La₇SmSn₁₄Ru₂Pt₁₄ [P3m1, no. 156] by ML-r²SCAN => interband ε2 (5 eV) 8.8
MgSb2O6 [P-1] by ML-r²SCAN => hole density of states mass 6.3 m_e